Machine-learning estimates, not calculations

At the ML-estimated r2SCAN level, Zn-site Ti with an adjacent Zn vacancy carrying total charge -1 in ZnTe (zinc-blende) shows a hopping barrier for long-range diffusion of 1.4 eV. According to estimated r2SCAN, In-site Sr with an adjacent In vacancy carrying total charge -4 in zinc-blende InP has a rate-limiting migration barrier of 2 eV. According to surrogate r2SCAN, Sb(i) in the -1 charge state in Si3N4 (β-phase) has a kinetic barrier to long-range diffusion of 0.31 eV. At the surrogate r2SCAN level, the interstitial As atom in the -1 charge state in SiC (4H) shows a migration energy of 1.69 eV. According to estimated HSE06, Ge migration by the vacancy mechanism in CaF2 [Fm-3m] (fluorite-type, on Ca's site, paired with a vacancy of Ca, charge -2) has a hopping barrier for long-range diffusion of 1.67 eV. According to surrogate HSE06, S migration by the interstitial mechanism in Sc2O3 [Ia-3] (bixbyite, charge 0) has a migration energy of 1.43 eV. At the estimated HSE06 level, manganese hopping via vacancies in GaAs [F-43m] (zinc-blende, on Ga's site, paired with a vacancy of Ga, charge -2) shows an activation energy for migration of 2.13 eV. According to ML-HSE06, W interstitial, q = +2 in ZrO2 (tetragonal) has a diffusion barrier of 2.24 eV. According to ML-predicted r2SCAN, the S interstitial in charge state 0 in GeO2 [P42/mnm] (rutile) has an energy barrier for diffusion (excluding formation) of 0.8 eV. According to surrogate HSE06, migration of interstitial chromium in ZnSe [F-43m] (zinc-blende, charge +3) has a diffusion barrier of 1.22 eV. According to estimated r2SCAN, diffusing Sc interstitials, q = +1 in Hf0.5Zr0.5O2 in hafnia's polar orthorhombic form, with Hf and Zr in alternate (001) planes has an energy barrier for diffusion (excluding formation) of 2.07 eV. At the ML-estimated r2SCAN level, the Sn interstitial with charge +4 in GaP (zinc-blende) shows a long-range migration barrier of 2.15 eV. At the ML-HSE06 level, the interstitial Cd atom in charge state +2 in HfO2 (monoclinic) shows a rate-limiting migration barrier of 2.51 eV. According to ML-estimated r2SCAN, vacancy-mediated Ga_In (V_In partner) [-3] in In2O3 (bixbyite) has a migration barrier of 2.09 eV. According to surrogate HSE06, vanadium migration by the interstitial mechanism in CdTe [F-43m] (zinc-blende, charge +1) has a migration barrier of 0.76 eV. According to surrogate r2SCAN, Fe_Y bound to a nearest-neighbour Y vacancy in charge state -3 in YOF [R-3m] (rhombohedral) has a hopping barrier for long-range diffusion of 2.89 eV. At the estimated r2SCAN level, C migration by the interstitial mechanism in Si2N2O [Cmc21] (orthorhombic, charge 0) shows a migration barrier of 2 eV. According to ML-predicted HSE06, interstitial Zr diffusion in SiO2 [P3221] (α-quartz, charge +1) has a kinetic barrier to long-range diffusion of 0.94 eV. At the surrogate r2SCAN level, substitutional Te on the N sublattice diffusing with a N vacancy carrying total charge +2 in AlN [P63mc] (wurtzite) shows a migration barrier of 4.76 eV. At the estimated HSE06 level, Ga-site Si with an adjacent Ga vacancy in the +2 charge state in GaSb (zinc-blende) shows a rate-limiting migration barrier of 2.05 eV. According to surrogate r2SCAN, Fe migration by the interstitial mechanism in SnO2 [P42/mnm] (rutile, charge +2) has an activation energy for migration of 0.55 eV. According to ML-HSE06, Fe in interstitial configuration in the +3 charge state in litharge-type SnO has a migration enthalpy of 0.74 eV. According to estimated r2SCAN, As_i with charge +1 in Y2O3 (bixbyite) has a rate-limiting migration barrier of 1.11 eV. At the surrogate r2SCAN level, Cr_Pt bound to a nearest-neighbour Pt vacancy in Pt [Fm-3m] (fcc) shows an energy barrier for diffusion (excluding formation) of 1.25 eV.